Output of a DFT surrogate for real and hypothetical materials:

Within ML-DFT-r2SCAN, F-terminated diamond(100) contacted by ZrNi$_{2}$Si$_{2}$ is found to have an interface energy E$_{int}$ of -2.21 J/m^2.
Er3Si5 on 4H-SiC(0001) was studied in ML-DFT-r2SCAN, where its interface energy E$_{int}$ equals 1.34 J/m^2.
ZnO(10$\bar{1}$0) contacted by TaC was studied in ML-DFT-r2SCAN, where its interface energy E$_{int}$ equals -0.13 J/m^2.
Within ML-DFT-r2SCAN, diamond(111) contacted by CaSi is found to have an interface energy E$_{int}$ of 3.15 J/m^2.
Mg on diamond(001) was studied in ML-DFT-r2SCAN, where its interface energy E$_{int}$ equals 3.50 J/m^2.
InAlAs$_{2}$(001) contacted by Ti$_{3}$SiC$_{2}$ was studied in ML-DFT-r2SCAN, where its interface energy E$_{int}$ equals -0.71 J/m^2.
SiGe(110) contacted by HfGe$_{2}$ was studied in ML-DFT-r2SCAN, where its interface energy E$_{int}$ equals 1.05 J/m^2.
Within ML-DFT-r2SCAN, AlGaN$_{2}$(10$\bar{1}$0) contacted by Ta$_{5}$As$_{4}$ is found to have an interface energy E$_{int}$ of 1.68 J/m^2.
ZnO(10$\bar{1}$0) contacted by Ru$_{2}$B$_{3}$ was studied in ML-DFT-r2SCAN, where its interface energy E$_{int}$ equals 1.12 J/m^2.
Si(111) contacted by PdGa was studied in ML-DFT-r2SCAN, where its interface energy E$_{int}$ equals 0.64 J/m^2.
Within ML-DFT-r2SCAN, InAs(110) contacted by Mo$_{8}$P$_{5}$ is found to have an interface energy E$_{int}$ of 1.24 J/m^2.
Within ML-DFT-r2SCAN, TaRh3 on ZnO(0001) is found to have an interface energy E$_{int}$ of 1.13 J/m^2.
SiGe(100) contacted by ScIr$_{2}$ was studied in ML-DFT-r2SCAN, where its interface energy E$_{int}$ equals -0.15 J/m^2.
Si(111) contacted by YNi$_{3}$, with S segregated at the interface was studied in ML-DFT-r2SCAN, where its interface energy E$_{int}$ equals -0.90 J/m^2.
GdSi on InAs(110) was studied in ML-DFT-r2SCAN, where its interface energy E$_{int}$ equals -0.42 J/m^2.
GaP(100) contacted by WRh$_{3}$ was studied in ML-DFT-r2SCAN, where its interface energy E$_{int}$ equals 0.49 J/m^2.
Within ML-DFT-r2SCAN, InP(110) contacted by YAu is found to have an interface energy E$_{int}$ of -0.68 J/m^2.
Within ML-DFT-r2SCAN, InGaP$_{2}$(110) contacted by LaIr$_{5}$ is found to have an interface energy E$_{int}$ of -0.83 J/m^2.
Within ML-DFT-r2SCAN, AlP(001) contacted by YCu$_{5}$ is found to have an interface energy E$_{int}$ of 0.34 J/m^2.
Within ML-DFT-r2SCAN, Ge(100) contacted by LaSn$_{3}$ is found to have an interface energy E$_{int}$ of 0.28 J/m^2.
Within ML-DFT-r2SCAN, Si(100) contacted by YCu$_{2}$, with Te segregated at the interface is found to have an interface energy E$_{int}$ of -0.27 J/m^2.
Within ML-DFT-r2SCAN, Si(110) contacted by Au$_{2}$Ga, with Ir segregated at the interface is found to have an interface energy E$_{int}$ of 0.17 J/m^2.
Si(100) contacted by MgRh, with Pt segregated at the interface was studied in ML-DFT-r2SCAN, where its interface energy E$_{int}$ equals -0.89 J/m^2.
Within ML-DFT-r2SCAN, GaN(000$\bar{1}$) contacted by La is found to have an interface energy E$_{int}$ of -1.31 J/m^2.